La3FeAlSe7 in P63, Fe migration by the vacancy mechanism, charge: 2, path: the easiest by ML-r²SCAN on a learned potential's paths => migration barrier 0.69 eV
La3FeGaS7 in P1, Fe migration by the vacancy mechanism, charge: 2, path: the easiest by ML-r²SCAN on a learned potential's paths => migration barrier 0.85 eV
Bi2CuGe4O12 in P-1, Cu vacancy diffusion, ion charge: 2, path: the easiest by ML-HSE06 on a learned potential's paths => migration barrier 1.88 eV
Ag2TiF6 in P42/mnm, Ti migration by the vacancy mechanism, charge: 2, path: the easiest by ML-r²SCAN on a learned potential's paths => migration barrier 1.64 eV
BiPrS3 in R3c, diffusion of interstitial Pr, ion charge: 3, path: the easiest by ML-r²SCAN on a learned potential's paths => migration barrier 1.36 eV
O7Si4Te in Cm, diffusion of interstitial O, ion charge: -2, path: the easiest by ML-r²SCAN on a learned potential's paths => migration barrier 0.96 eV
KV2O5 in P21/c, O migration by the interstitial mechanism, path: the easiest by ML-HSE06 on a learned potential's paths => migration barrier 0.89 eV
Ba3Si6O12N2 in Cm, N migration by the vacancy mechanism, charge: 2, path: the easiest by ML-r²SCAN on a learned potential's paths => migration barrier 1.92 eV
AsCu2InTe4 in I-4, diffusion of interstitial Cu, ion charge: 1, path: the easiest by ML-HSE06 on a learned potential's paths => migration barrier 0.21 eV
Ag4CdP12 in P21/c, Ag vacancy diffusion, path: the easiest by ML-r²SCAN+rVV10 on a learned potential's paths => migration barrier 0.73 eV
As2OSr4 in I4/mmm, diffusion of interstitial Sr, ion charge: 2, path: the easiest by ML-r²SCAN+rVV10 on a learned potential's paths => migration barrier 0.67 eV
lanthanum disilicate (La2Si2O7) in P21/c, diffusion of interstitial La, ion charge: 2, path: the easiest by ML-HSE06 on a learned potential's paths => migration barrier 1.86 eV
zinc silicon phosphide (ZnSiP2) in I-42d, Zn vacancy diffusion, ion charge: 2, path: the easiest by ML-HSE06 on a learned potential's paths => migration barrier 1.33 eV
AsO6PRb2 in Pnma, Rb vacancy diffusion, ion charge: 2, path: the easiest by ML-HSE06 on a learned potential's paths => migration barrier 0.53 eV
Ge3Hf5 in P63/mcm, Hf vacancy diffusion, path: the easiest by ML-r²SCAN on a learned potential's paths => migration barrier 1.95 eV
CaAlO2 in P1, O migration by the vacancy mechanism, charge: -2, path: the easiest by ML-HSE06 on a learned potential's paths => migration barrier 1.36 eV